Machine-learning estimates for known or invented materials (not calculations).

1. BaMnBeV₂N₃ (space group P-6m2, #187): ML-DFT-r2SCAN V/N 13 Å³/atom
2. K₃MgMn₂F₉ (space group P-3m1, #164): ML-r2SCAN+U shifted to the HSE06 gap ideal solar cell efficiency η (thickness L = 0.5 μm, direct absorption) 0 %